Output of a DFT surrogate for real and hypothetical materials (not first-principles results)

crystal & space group & case & theory & remark & result \\
\hline
ZnBeSi$_2$N$_4$ & P2$_1$, monoclinic & V$_{N}$ & ML-DFT-HSE06 & further charges may be stable & (0/−1) thermodynamic transition level above the valence band edge 4.4 eV \\
amorphous tungsten sodium aluminum oxide (Na/(W+Na+Al) = 0.15, Al/(W+Na+Al) = 0.12) & - & - & ML-DFT-r2SCAN & a learned potential made the glass & static relative permittivity ε$_r$ 9 \\
ErScSeS$_2$ & C2/c, monoclinic & - & ML-DFT-r2SCAN & without LO-TO splitting & highest phonon wavenumber at q = 0 (without LO–TO splitting) 331 cm-1 \\
K$_2$Tl$_2$P$_2$S$_6$ & C2/m, monoclinic & T = 300 K & ML-r²SCAN+rVV10 & - & phonon thermal conductivity of the isotopically pure crystal 0.5 W/mK \\
K$_2$ZnTe$_2$ & Aea2, orthorhombic & - & ML-DFT-r2SCAN & - & electronic contribution to the dielectric constant 4.6 \\
orthorhombic VB (010)/hexagonal MgTe (10$\bar{1}$0) interface & - & - & ML-r²SCAN+rVV10 & this method failed a lab check & work of separation (WoS) 1.7 J m⁻² \\
Pm-3m HfRu(111) on Fm-3m K2O(111) & - & - & ML-r²SCAN+rVV10 with HSE06 band edges & this method failed a lab check & electron barrier height 0.3 eV \\
Si channel with a Nb$_{0.8}$Ti$_{0.2}$O$_{1.46}$N$_{0.63}$ dielectric & - & - & ML-r²SCAN with hybrid band edges & a learned potential made the glass; this method failed a lab check & electron barrier height -0.2 eV \\
amorphous Si70La18Al12 oxynitride with 20% N & - & - & ML-DFT-r2SCAN & a learned potential made the glass & E$_{form}$ -2.7 eV/atom \\
Co$_3$Zr/HfO$_2$ interface, interfacial oxygen 7 nm⁻² & - & - & ML-DFT-r2SCAN & a learned potential made the glass; this method failed a lab check & effective workfunction Φ$_{eff}$ 4.3 eV \\
NaLa2O2(AsO4) & P2/c & - & ML-DFT-r2SCAN & - & predicted band gap 4.2 eV \\
SnSb$_3$S$_3$Br$_5$ & P1, triclinic & - & ML-r²SCAN+rVV10 & - & elastic shear modulus 8 GPa \\
Rb$_3$VS$_4$ & Pnma, orthorhombic & - & ML-DFT-PBEsol & - & bulk elastic modulus 18 GPa \\
La$_3$Fe$_3$B$_{13}$C$_3$N$_{17}$ (1 0 0) surface & P$\bar{1}$, triclinic & from the bulk band edges & ML-DFT-HSE06 & - & VBM depth below vacuum 4.6 eV \\
Sc$_2$ZrIn & P4/mmm, tetragonal & - & ML-DFT-r2SCAN & - & Drude plasma frequency 3.1 eV \\
LuTi on amorphous Al2O3 & - & - & ML-DFT-r2SCAN & a learned potential made the glass; this method failed a lab check & effective workfunction Φ$_{eff}$ 3.4 eV \\
LaPt5 on GaP(001) & - & - & ML-r²SCAN with HSE06 band edges & this method failed a lab check & electron barrier height 1.3 eV \\
Pbcn Mo2C(010) on I4/mmm Ba2ZrS4(001) & - & - & ML-r²SCAN+rVV10 with HSE06 band edges & this method failed a lab check & electron barrier height -0.8 eV \\
ZrNi$_4$Ga$_3$ & R$\bar{3}$m, rhombohedral & - & ML-DFT-r2SCAN & - & elastic shear modulus 46 GPa \\
Mg$_2$HfO$_4$ & C2/m, monoclinic & Ti$_{Hf}$ & ML-r²SCAN with HSE06 band edges & further charges may be stable & (+1/0) thermodynamic transition level above the valence band edge 0.8 eV \\
Ca$_4$GdY$_3$Se$_8$F$_4$ & Cmm2, orthorhombic & - & ML-HSE06+D3 & - & predicted band gap 2.6 eV \\
a-Te-As-Se (28 at.% As and 8 at.% Se, balance Te) & - & - & an ML model of a learned potential & - & mass density ρ$_m$ 5.4 g/cm³ \\
C$_{10}$H$_{11}$Cl$_2$As$_3$Pd & Cm, monoclinic & - & ML-DFT-HSE06 & - & predicted band gap 2.8 eV \\
chalcopyrite AgInTe$_2$ & - & N$_{Te}$ & ML-DFT-HSE06 & further charges may be stable & (0/−1) thermodynamic transition level above the valence band edge 0.0 eV \\